Machine-learning estimates, not calculations

compound	space group	system	functional	remark	result
beta-Ga2O3	C2/m	C on O's site next to interstitial Cl	ML-predicted HSE06	shallow levels aren't counted	ε(+1/0) − E_v 3.12 eV
A-lanthanum oxide	-	N substitutional on O paired with a Li substitutional on La	estimated HSE06	shallow levels aren't counted	ε(0/-2) − E_v 2.57 eV
silicon-I	-	vanadium interstitial paired with an As substitutional	ML-HSE06	shallow levels aren't counted	ε(+2/+1) − E_v 0.54 eV
ferroelectric orthorhombic hafnium oxide	-	W substitutional on Hf paired with an Ag substitutional on Hf	ML-HSE06	shallow levels aren't counted	ε(-7/-8) − E_v 6.07 eV
rutile GeO2	P42/mnm	interstitial F next to interstitial K	ML-HSE06	shallow levels aren't counted	ε(+1/0) − E_v 0.72 eV
zinc-blende InP	F-43m	Cl on P's site next to a vacancy of In	ML-HSE06	shallow levels aren't counted	ε(0/-1) − E_v 0.47 eV
alpha-Al2O3	R-3c	Sc on Al's site next to a vacancy of O	estimated HSE06	shallow levels aren't counted	ε(-3/-4) − E_v 8.1 eV
bixbyite indium oxide	Ia-3, cubic	Sn substitutional on In paired with a Na substitutional on In	estimated HSE06	shallow levels aren't counted	ε(+1/0) − E_v 0.5 eV